Output of a DFT surrogate (not first-principles results):

With ML-r2SCAN+rVV10, we obtain for a (10-11)-oriented Fr3Nb2At9 surface in P6_3/mmc (from the bulk band edges) an ionization potential (IP) of 4.4 eV.

With ML-DFT (r2SCAN), we obtain for the (011) surface of Y3GeO7 in C2221 an ionization potential (IP) of 6.1 eV.

With ML-hybrid DFT (HSE06), we obtain for substitutional Zn on the Si site (ZnSi) in RaSi2O2N2 in Pbcn (remark: further charges may be stable) an acceptor level (0/1-) above E_v of 1.1 eV.

Calculations on the junction between HgxCd1−xS (x = 0.5) and InxAl1−xAs (x = 0.4375) on a (001) InP substrate with ML-HSE06 + spin-orbit coupling (remark: this method failed a lab check) yield a VBO (Hg0.5Cd0.5S − In0.4375Al0.5625As) of -0.7 eV.

Calculations on Na12CePu2V3S18 in F-43m (calculated at 300 K) with ML-DFT (r2SCAN) yield a lattice thermal conductivity κ_l in the absence of isotopic disorder of 1.0 W m-1 K-1.

Calculations on S-Ge-As glass (34 at.% Ge and 21 at.% As, balance S) with ML-r2SCAN+D3 (remark: a learned potential made the glass) yield an estimated E_gap (excl. tail states) of 1.7 eV.

With ML-hybrid DFT (HSE06), we obtain for CaTa12AlGe6 in C2/m an estimated energy band gap of 0.0 eV.

With ML-DFT (r2SCAN), we obtain for AgScMo2O8 in I-4m2 an ε(0) of 18.

Calculations on Te-S-Se-Al-Ge glass (29 at.% S, 15 at.% Se, 14 at.% Al and 4 at.% Ge, balance Te) with ML-r2SCAN+D3 (remark: a learned potential made the glass) yield an estimated E_gap (excl. tail states) of 1.2 eV.

Calculations on the (20-1) surface of Cs2CaPu3O12 in C2/m (from the bulk band edges) with ML-r2SCAN+U yield an ionization potential (IP) of 5.4 eV.

With ML-HSE06 + spin-orbit coupling, we obtain for In0.125Al0.5625Ga0.3125N/Al0.875Ga0.125N on Al0.75Ga0.25N(0001) (remark: this method failed a lab check) a VBO (In0.125Al0.5625Ga0.3125N − Al0.875Ga0.125N) of 0.5 eV.

With ML-PBEsol+U, we obtain for CaNd3Ti4O12 in Pm an ε(0) of 26.

With ML-DFT (r2SCAN), we obtain for the (111) surface of LaSn2 in Fm-3m a work function Φ of 3.7 eV.

With ML-r2SCAN+rVV10 with HSE06 band edges, we obtain for Mo2GaC(10-10) on top of YTaO4(001) (remark: this method failed a lab check) an E_c − E_F at the interface of 1.0 eV.

With ML-r2SCAN+U, we obtain for a neutral O vacancy (Vac_O) in HgV6O11 in I4_1/amd (O-rich conditions) a defect formation energy of 4.0 eV.

Calculations on HfAgIn2 in P4/mmm with ML-DFT (r2SCAN) yield a ħω_p of 4.8 eV.

Calculations on a dilute solid solution of tungsten in In in I-43m with ML-DFT (r2SCAN) yield an E_sol relative to the pure solute element of 3.0 eV.

Calculations on OAu9Bi2 in R-3m with ML-DFT (r2SCAN) yield a ħω_p of 3.8 eV.

With ML-r2SCAN+rVV10 with HSE06 band edges, we obtain for Hf on Nb's site in Au3NbTe4 in P-43m (remark: further charges may be stable) an acceptor level (0/1-) above E_v of 0.0 eV.

With ML-hybrid DFT (HSE06), we obtain for an O self-interstitial (O_i) in Sc4ZnCdO8 in P2/c (remark: further charges may be stable) a donor level (1+/0) above E_v of 0.6 eV.

Calculations on Pb(001) on AlF3(11−20) with ML-r2SCAN+rVV10 (remark: this method failed a lab check) yield an interfacial cleavage energy of 0.2 J m-2.

With ML-r2SCAN with HSE06 band edges, we obtain for substitutional Cl on the O site (ClO) in ZrOS in P2_13 (remark: further charges may be stable) a donor level (1+/0) above E_v of 3.4 eV.

With ML-hybrid DFT (HSE06), we obtain for a (110)-oriented Mn2TiO4 surface in P4_322 (from the bulk band edges) an ionization potential (IP) of 5.2 eV.

Calculations on Ta(110) on top of KH(100) with ML-r2SCAN+rVV10 with HSE06 band edges (remark: this method failed a lab check) yield an E_c − E_F at the interface of 0.5 eV.

Calculations on AuTa3O8 in C2/m with ML-r2SCAN+U and PBEsol+U yield a high-frequency dielectric constant of 5.5.

With ML-r2SCAN+rVV10, we obtain for Ba5I3Br2F5 in I4_122 an electron band mass of 0.6 mₑ.

Calculations on Na3NdBr6 in R-3 with ML-hybrid DFT (HSE06) (remark: 4f levels left out) yield an estimated energy band gap of 5.6 eV.

With ML-DFT (r2SCAN), we obtain for a (10-17)-oriented Ti3Ta4W3B8C4N2 surface in P-6m2 a specific surface energy of 3.3 J m-2.

With ML-r2SCAN on a learned potential's paths, we obtain for Sr vacancy hopping in SrBi2Ta2Te9 in Cm (ion charge: 2, path: the easiest) a diffusion energy barrier of 1.9 eV.

With ML-DFT (r2SCAN), we obtain for LaMg2PtIn in I4mm a ΔH_f of -0.7 eV/atom.

With ML-r2SCAN+rVV10, we obtain for a neutral In vacancy (VIn) in LiIn3P2Se2 in P-4m2 (In-rich conditions) a defect formation energy of 4.2 eV.

With ML-r2SCAN+rVV10, we obtain for Cu3Au(111) on AlF3(10−10) (rhombohedral trifluoride structure) (remark: this method failed a lab check) an interfacial cleavage energy of 0.2 J m-2.